Surrogate-model predictions

Q: What does ML-estimated r2SCAN+rVV10 give for Nb3Au(110) grown on MoSi2(101)?
A: The work of separation W_sep is 4.46 J/m2.

Q: What does ML-estimated r2SCAN+rVV10 give for P63/mmc Dy(10-10) on Pnma Ir2Si(001)?
A: The work of separation W_sep is 4.49 J/m2.

Task: estimate the ML-estimated r2SCAN+rVV10 result for I4/mmm NbGa3(101) on F-43m CdSe(110) (remark: this method failed a lab check: work of separation).
Answer: work of separation W_sep 1.31 J/m2

Task: estimate the ML-estimated r2SCAN+rVV10 result for I4/mmm NbPd3(001) on P63/mmc V2AlC(10-10).
Answer: work of separation W_sep 3.34 J/m2

Task: estimate the ML-estimated r2SCAN+rVV10 result for KHoS2(10-14) grown on KPrO2(10-14).
Answer: work of separation W_sep 0.81 J/m2

Task: estimate the ML-estimated r2SCAN+rVV10 result for Ag(111) grown on Y2BiO2(103).
Answer: work of separation W_sep 1.18 J/m2

Q: What does ML-estimated r2SCAN+rVV10 give for ZrTe(10-11) grown on PdSi(101)?
A: The work of separation W_sep is 2.3 J/m2.

Task: estimate the ML-estimated r2SCAN+rVV10 result for Sc2C(0001) grown on Ni3B(010).
Answer: work of separation W_sep 3.99 J/m2

Q: What does ML-estimated r2SCAN+rVV10 give for P-62m Pt2Ge(11-21) on Fm-3m Rb2Se(111) (remark: this method failed a lab check: work of separation)?
A: The work of separation W_sep is 0.56 J/m2.

Q: What does ML-estimated r2SCAN+rVV10 give for Cu2ZnGeS4(110) grown on SrZrN2(10-14)?
A: The work of separation W_sep is 1.05 J/m2.

Task: estimate the ML-estimated r2SCAN+rVV10 result for Ir3Si4(100) grown on Pd(110).
Answer: work of separation W_sep 4.69 J/m2

Q: What does ML-estimated r2SCAN+rVV10 give for TiN(001) on B-ended TaB2(0001) (aluminium diboride structure) (remark: this method has passed no lab check, and failed one on pairs that react)?
A: The work of separation W_sep is 1.99 J/m2.